Surrogate-model predictions

Compound & Case & Theory & Binding energy Eb ((Ag_{Ga}–La_{Ga})[0] from Ag_{Ga}[0] + La_{Ga}[0], > 0 is attractive) [eV] \\
\hline
α-gallium(III) nitride & Ag–La defect pair (Ag_{Ga}–La_{Ga}) & ML-estimated DFT-HSE06 & 0.29 \\